Estimated by a model fitted to DFT

estimated r2SCAN+rVV10 run on P2_13 CoSi(111) with a Fm-3m InTe(100) overlayer finished: interfacial work of separation = 1.88 J/m2
estimated r2SCAN+rVV10 run on P4132 Mo3Al2C(110) on P63/mmc Zn(0001) finished: interfacial work of separation = 2.7 J/m2
estimated r2SCAN+rVV10 run on I-42m Zr3GeO8(001) with an Im-3m Nb(100) overlayer (remark: this method failed a lab check: work of separation) finished: interfacial work of separation = 3.18 J/m2
estimated r2SCAN+rVV10 run on P2_1/c La2SiO5(100) with a Fm-3m MgS(100) overlayer finished: interfacial work of separation = 0.96 J/m2
estimated r2SCAN+rVV10 run on Pm-3m TiRe(100) on I4/mmm Gd2BiO2(103) finished: interfacial work of separation = 2.67 J/m2
estimated r2SCAN+rVV10 run on F-43m ZnTe(111)B with a R-3m Al4C3(0001) overlayer finished: interfacial work of separation = 0.22 J/m2
estimated r2SCAN+rVV10 run on I4/mmm In(101) on C2/m Gd3BiO3(001) (remark: this method failed a lab check: work of separation) finished: interfacial work of separation = 0.84 J/m2
estimated r2SCAN+rVV10 run on I4_1md NbAs(103) with a Pm-3m ScAl3(110) overlayer finished: interfacial work of separation = 2.16 J/m2
estimated r2SCAN+rVV10 run on Im-3m Na(110) with a P6_422 TaSi2(10-10) overlayer finished: interfacial work of separation = 1.31 J/m2
estimated r2SCAN+rVV10 run on Fddd Sc2Te3(001) with a F-43m ErAuSn(110) overlayer finished: interfacial work of separation = 1.32 J/m2
estimated r2SCAN+rVV10 run on R-3m RbTmO2(0001) with a P6_322 Ni3N(10-11) overlayer (remark: this method failed a lab check: work of separation) finished: interfacial work of separation = 0.59 J/m2
estimated r2SCAN+rVV10 run on I4_1/amd Sn(101) with a Fm-3m VN(100) overlayer finished: interfacial work of separation = 0.91 J/m2
estimated r2SCAN+rVV10 run on Pm-3n Nb3Ge(100) with a Pnnm CuSe2(010) overlayer finished: interfacial work of separation = 3.19 J/m2
estimated r2SCAN+rVV10 run on F-43m ScNiSb(110) on R-3m KPrO2(10-14) finished: interfacial work of separation = 0.77 J/m2
estimated r2SCAN+rVV10 run on P6_3/mmc Nb2GaC(0001) with a R-3m Pt3Te4(0001) overlayer finished: interfacial work of separation = 2.46 J/m2
estimated r2SCAN+rVV10 run on Pm-3m NbIr3(110) with an I4/mmm Mn2Au(001) overlayer finished: interfacial work of separation = 4.8 J/m2
estimated r2SCAN+rVV10 run on R-3m YOF(0001) on P-3m1 BaMg2Bi2(0001) finished: interfacial work of separation = 0.38 J/m2
estimated r2SCAN+rVV10 run on interface between La(001) and TiSi2(111) (C49 structure) (remark: this method has passed no lab check, and failed one on pairs that react) finished: interfacial work of separation = 2.57 J/m2
estimated r2SCAN+rVV10 run on R-3m KPrS2(0001) with a Fm-3m Au(111) overlayer (remark: this method failed a lab check: work of separation) finished: interfacial work of separation = 0.44 J/m2
estimated r2SCAN+rVV10 run on Pm-3m ThTe(110) on I41/amd YSi2(103) finished: interfacial work of separation = 1.46 J/m2
estimated r2SCAN+rVV10 run on Fm-3m Rb2Se(111) with a P-31c Ti6O(0001) overlayer (remark: this method failed a lab check: work of separation) finished: interfacial work of separation = 0.72 J/m2
estimated r2SCAN+rVV10 run on interface between Os(0001) and TiAl-terminated Ti3AlC(111) (antiperovskite structure) (remark: this method has passed no lab check, and failed one on pairs that react) finished: interfacial work of separation = 5.76 J/m2
estimated r2SCAN+rVV10 run on R-3m HgIn(10-14) on Fm-3m PbSe(100) (remark: this method failed a lab check: work of separation) finished: interfacial work of separation = 0.63 J/m2
estimated r2SCAN+rVV10 run on P21/c LaTaO4(100) on Pmc21 AlGaN2(100) [wurtzite (11-20)] finished: interfacial work of separation = 1.44 J/m2